{"compound": "Cr20Cs2Ga5Li3S40", "space_group": "F-43m", "method": "ML-GW (G0W0 from r2SCAN)", "estimated band gap Eg [eV]": 1.28}
{"compound": "BIn2S4Tl", "space_group": "C2/c", "method": "ML-hybrid DFT (HSE06)", "estimated band gap Eg [eV]": 1.69}
{"compound": "BaCdLiSbTe", "space_group": "Pnma", "method": "ML-HSE06+D3", "estimated band gap Eg [eV]": 1.13}
{"compound": "BCLi", "space_group": "Cmce", "method": "ML-hybrid DFT (HSE06)", "estimated band gap Eg [eV]": 0.88}
{"compound": "F6Mn2Sn", "space_group": "P-31m", "method": "ML-hybrid DFT (HSE06)", "estimated band gap Eg [eV]": 4.34}
{"compound": "C8H8N6O3", "space_group": "P-1", "method": "ML-hybrid DFT (HSE06)", "estimated band gap Eg [eV]": 3.70}
{"compound": "GeN4WZn", "space_group": "R3", "method": "ML-hybrid DFT (HSE06)", "estimated band gap Eg [eV]": 3.52}
{"compound": "CsRuBr3", "space_group": "P63/mmc", "method": "ML-hybrid DFT (HSE06)", "estimated band gap Eg [eV]": 2.56}
{"compound": "Ca5GaAl2", "space_group": "I4/mcm", "method": "ML-hybrid DFT (HSE06)", "estimated band gap Eg [eV]": 0.00}
{"compound": "AgS2Y", "space_group": "Pnma", "method": "ML-hybrid DFT (HSE06)", "estimated band gap Eg [eV]": 2.79}
{"compound": "Br7Nb3Po", "space_group": "P3m1", "method": "ML-HSEsol", "estimated band gap Eg [eV]": 1.37}
{"compound": "Ba3GeO5", "space_group": "P-43m", "method": "ML-hybrid DFT (HSE06)", "estimated band gap Eg [eV]": 3.80}
{"compound": "Co9KLi2", "space_group": "P1", "method": "ML-hybrid DFT (HSE06)", "estimated band gap Eg [eV]": 0.00}
{"compound": "BeLaO5Sr2", "space_group": "Pnma", "method": "ML-hybrid DFT (HSE06)", "estimated band gap Eg [eV]": 0.04}
{"compound": "VCu2Bi", "space_group": "Pm", "method": "ML-hybrid DFT (HSE06)", "estimated band gap Eg [eV]": 0.00}
{"compound": "Al7BMgN10Sn", "space_group": "C2/m", "method": "ML-G0W0 with spin-orbit coupling", "estimated band gap Eg [eV]": 4.84}
{"compound": "CdSb4Sn2Zn", "space_group": "Cm", "method": "ML-hybrid DFT (HSE06)", "estimated band gap Eg [eV]": 0.00}
{"compound": "BaCr2O4", "space_group": "P21/m", "method": "ML-hybrid DFT (HSE06)", "estimated band gap Eg [eV]": 4.20}
{"compound": "CuIO2Sr", "space_group": "P-42m", "method": "ML-GW (G0W0 from r2SCAN)", "estimated band gap Eg [eV]": 1.35}
{"compound": "Ca4PdSe3", "space_group": "R-3m", "method": "ML-DD-RSH-CAM with spin-orbit coupling", "estimated band gap Eg [eV]": 1.29}
{"compound": "Cd2NaSe2Te2Y", "space_group": "R-3m", "method": "ML-DD-RSH-CAM with spin-orbit coupling", "estimated band gap Eg [eV]": 2.17}
{"compound": "Ge2LiO6Sc", "space_group": "C2/c", "method": "ML-GW (G0W0 from r2SCAN)", "estimated band gap Eg [eV]": 6.73}
{"compound": "S3Sc3Se", "space_group": "Cc", "method": "ML-hybrid DFT (HSE06)", "estimated band gap Eg [eV]": 0.00}
{"compound": "BiCuHg2Mo3Na2Y2", "space_group": "I4/m", "method": "ML-hybrid DFT (HSE06)", "estimated band gap Eg [eV]": 0.00}